## Sr4Ti2In2O11 in I4/mmm, interstitial O
ML-DD-RSH-CAM results
remark: further charges may be stable
trap depth E$_c$ − E$_t$ (1+/0): 4.04 eV

## C₂₄H₂₈LiN₈PrS₄ in I4̄, No. 82
ML-r²SCAN+rVV10 results
remark: 4f levels left out
estimated derivative of the smallest direct gap with respect to ln V: 0.52 eV

## NiSe$_2$Zn in #25
ML-r2SCAN results
reflectance at 650 nm: 40.9 %

## BaCaF$_4$ in #123
ML-r2SCAN results
effective mass of holes in the c direction: 3.8 mₑ

## AlGaGe$_4$Lu$_2$O$_{14}$ in #4
ML-r²SCAN shifted to the HSE06 gap results
ν$_d$: 52.1

## Ga$_{0.5625}$In$_{0.4375}$P/Ga$_{0.75}$Al$_{0.25}$P heterostructure, coherently strained to (001)-oriented GaAs
ML-HSE06 with spin–orbit coupling results
estimated E$_g$(Al$_{0.25}$Ga$_{0.75}$P): 1.69 eV

## Ca$_2$MnO$_3$ in #71
ML-r²SCAN+U results
elastic modulus c$_{33}$: 236 GPa

## P$_3$Se$_6$Sn in #11
ML-r²SCAN+rVV10 results
ρλ figure of merit along the worst transport axis: 212 ×10⁻¹⁶ Ω m²

## SrScHf2S4 in R-3m
ML-PBEsol results
mass per unit volume: 6.61 g/cc

## GaMg4Ag in Pmma
ML-r2SCAN results
lowest principal unscreened plasma frequency: 4.96 eV

## F$_6$RbV in #166
ML-r2SCAN results
splitting between the top valence band and the next same-spin band: 0.014 eV

## Br$_2$H$_8$Si$_{11}$ in #4
ML-r²SCAN+rVV10 shifted to the HSE06 gap results
ideal solar cell efficiency for a 0.5 μm thick absorber with direct absorption only: 9.0 %